Q: What does ML-r2SCAN give for La2RuZn (space group Pbam)?
A: The r.m.s. Fermi speed is 3.24 ×10⁵ m/s.

Q: What does ML-r2SCAN give for Ti5Mn (space group Cmmm)?
A: The r.m.s. Fermi speed is 2.41 ×10⁵ m/s.

Task: estimate the ML-r2SCAN result for Ba12Sr2YAl9Si3Pd10 (space group P-4m2, No. 115).
Answer: r.m.s. Fermi speed 2.63 ×10⁵ m/s

Task: estimate the ML-r2SCAN result for Zr3Ni4Sc4 (space group Immm, No. 71).
Answer: r.m.s. Fermi speed 2.43 ×10⁵ m/s

Task: estimate the ML-r2SCAN result for Y5SeS5 (space group C2/m, No. 12).
Answer: r.m.s. Fermi speed 6.73 ×10⁵ m/s

Q: What does ML-r2SCAN give for SrNiIr (space group Imma, No. 74)?
A: The r.m.s. Fermi speed is 3.71 ×10⁵ m/s.

Q: What does ML-r2SCAN give for Mg4HfGd5 (space group P4/mmm, No. 123)?
A: The r.m.s. Fermi speed is 2.99 ×10⁵ m/s.

Q: What does ML-r2SCAN give for La2Pd5Ge (space group I4mm, No. 107)?
A: The r.m.s. Fermi speed is 3.40 ×10⁵ m/s.

Task: estimate the ML-r2SCAN result for InMg3Ga (space group P21/m, No. 11).
Answer: r.m.s. Fermi speed 9.9 ×10⁵ m/s

Q: What does ML-r2SCAN give for CaGaFeAsIr (space group C2/m)?
A: The r.m.s. Fermi speed is 2.52 ×10⁵ m/s.

Task: estimate the ML-r2SCAN result for Y3Hf4Tc3Rh (space group Cmc21).
Answer: r.m.s. Fermi speed 2.47 ×10⁵ m/s

Q: What does ML-r2SCAN give for Sr3Y2O7 (space group I4/mmm, No. 139)?
A: The r.m.s. Fermi speed is 2.11 ×10⁵ m/s.